Machine-learning estimates, not calculations

When the calcium titanate (100) (Pnma)/lanthanum aluminate (110) (Pm-3m) interface is calculated with ML-r²SCAN+rVV10, the ideal work of separation is 3.3 J/m2. When the Zr3O(0001) (R-3c)/calcium stannate (0001) (R-3) interface is calculated with ML-r²SCAN+rVV10 (remark: this method failed a lab check: work of separation), the ideal work of separation is 2.2 J/m2. When the vanadium nitride (100) (Fm-3m)/Y2BiO2(103) (I4/mmm) interface is calculated with ML-r²SCAN+rVV10, the ideal work of separation is 1.3 J/m2. We ran ML-r²SCAN+rVV10 on Im-3m Fe(100) on Fd-3m LiGa(111) and found that its ideal work of separation is 2.5 J/m2. We ran ML-r²SCAN+rVV10 on the hafnium nitride (100) (Fm-3m)/indium arsenide (110) (F-43m) interface (remark: this method failed a lab check: work of separation) and found that its ideal work of separation is 1.4 J/m2. We ran ML-r²SCAN+rVV10 on the Pd3Sn(100) (Pm-3m)/barium stannate (110) (Pm-3m) interface (remark: this method failed a lab check: work of separation) and found that its ideal work of separation is 1.5 J/m2. When Fm-3m Pt(111) on P6/mmm ZrB2(11-20) is calculated with ML-r²SCAN+rVV10, the ideal work of separation is 5.2 J/m2. When the hafnium oxide (110) (Pca2_1)/gallium fluoride (01-12) (R-3c) interface is calculated with ML-r²SCAN+rVV10, the ideal work of separation is 1.2 J/m2. When Fm-3m Pt(111) on Pm-3m MgAu(111) is calculated with ML-r²SCAN+rVV10, the ideal work of separation is 2.9 J/m2. When Im-3m W(110) on R-3m Sr2NBr(10-14) is calculated with ML-r²SCAN+rVV10 (remark: this method failed a lab check: work of separation), the ideal work of separation is 1.4 J/m2. When a CuAu(101)/Pd-terminated PdCoO2(0001) stack is calculated with ML-r²SCAN+rVV10 (remark: this method has passed no lab check, and failed one on pairs that react), the ideal work of separation is 3.7 J/m2. We ran ML-r²SCAN+rVV10 on the AgCd2GaS4(100) (Pmn2_1)/silver thiophosphate (100) (Pmn2_1) interface and found that its ideal work of separation is 0.7 J/m2.